Estimates from a network trained on simulations for materials that may not exist:

ML-r²SCAN run on bismuth oxyfluoride in I-4, at a temperature of 300 K finished: heat-capacity-weighted anharmonic linewidth-to-frequency ratio in percent = 6.07
ML-r²SCAN+rVV10 run on In2Ge3S6 in R3m, at a temperature of 300 K finished: heat-capacity-weighted anharmonic linewidth-to-frequency ratio in percent = 3.75
ML-r²SCAN run on Ba3Sr3Sc2Rh2O12 in R-3c, at a temperature of 300 K finished: heat-capacity-weighted anharmonic linewidth-to-frequency ratio in percent = 1.82
ML-r²SCAN run on Ca2Gd3ScBe6Al4O20 in R3, at a temperature of 300 K finished: heat-capacity-weighted anharmonic linewidth-to-frequency ratio in percent = 2.23
ML-r²SCAN run on Ca9La2Cl2O8F14 in P1, at a temperature of 300 K finished: heat-capacity-weighted anharmonic linewidth-to-frequency ratio in percent = 5.24
ML-r²SCAN run on Zr7MoO16 in P1, at 300 K finished: heat-capacity-weighted anharmonic linewidth-to-frequency ratio in percent = 1.72
ML-r²SCAN run on AcLa7Al7InO24 in P1, at a temperature of 300 K finished: heat-capacity-weighted anharmonic linewidth-to-frequency ratio in percent = 2.42
ML-r²SCAN run on BaNbO3Cl in Pnma, at a temperature of 300 K finished: heat-capacity-weighted anharmonic linewidth-to-frequency ratio in percent = 2.90
ML-r²SCAN+U+rVV10 run on lutetium oxyhydroxide in Cmc21, at a temperature of 300 K finished: heat-capacity-weighted anharmonic linewidth-to-frequency ratio in percent = 3.34
ML-r²SCAN run on Ra7Cl2F12 in P-1, at a temperature of 300 K finished: heat-capacity-weighted anharmonic linewidth-to-frequency ratio in percent = 5.13
ML-r²SCAN run on Cu4Ag2Mo3O12 in P-1, at a temperature of 300 K finished: heat-capacity-weighted anharmonic linewidth-to-frequency ratio in percent = 6.58
ML-r²SCAN run on Sc3BO6 in Cmc21, at a temperature of 300 K finished: heat-capacity-weighted anharmonic linewidth-to-frequency ratio in percent = 1.95
ML-r²SCAN+rVV10 run on YAtBr2 in C2/m, at a temperature of 300 K finished: heat-capacity-weighted anharmonic linewidth-to-frequency ratio in percent = 3.16
ML-r²SCAN+rVV10 run on AlGaP2Se4S4 in P63mc, at 300 K finished: heat-capacity-weighted anharmonic linewidth-to-frequency ratio in percent = 1.66
ML-r²SCAN+rVV10 run on Al4Te3PSe4 in P-1, at a temperature of 300 K finished: heat-capacity-weighted anharmonic linewidth-to-frequency ratio in percent = 1.22
ML-r²SCAN+U run on Rb3Co2F7 in P63/mmc, at a temperature of 300 K finished: heat-capacity-weighted anharmonic linewidth-to-frequency ratio in percent = 4.95
ML-r²SCAN run on Na3CrO3F3 in R3, at a temperature of 300 K finished: heat-capacity-weighted anharmonic linewidth-to-frequency ratio in percent = 5.66
ML-r²SCAN run on Nd3NiGaS7 in I-4, at a temperature of 300 K finished: heat-capacity-weighted anharmonic linewidth-to-frequency ratio in percent = 2.75
ML-r²SCAN run on Al4CuAgGe2S8 in P-1, at a temperature of 300 K finished: heat-capacity-weighted anharmonic linewidth-to-frequency ratio in percent = 3.23
ML-r²SCAN run on Sr5V3Bi5O21 in P-1, at a temperature of 300 K finished: heat-capacity-weighted anharmonic linewidth-to-frequency ratio in percent = 5.08
ML-r²SCAN+U run on BaCo(SeO4)2 in P-1, at 300 K finished: heat-capacity-weighted anharmonic linewidth-to-frequency ratio in percent = 4.45
ML-r²SCAN+rVV10 run on LiV3Ge3Bi2S10 in R3m, at a temperature of 300 K finished: heat-capacity-weighted anharmonic linewidth-to-frequency ratio in percent = 2.16
ML-r²SCAN+rVV10 run on Rb2Ge2S5 in P1, at a temperature of 300 K finished: heat-capacity-weighted anharmonic linewidth-to-frequency ratio in percent = 5.20
ML-r²SCAN+rVV10 run on CsAg3P2 in P-3m1, at a temperature of 300 K finished: heat-capacity-weighted anharmonic linewidth-to-frequency ratio in percent = 3.78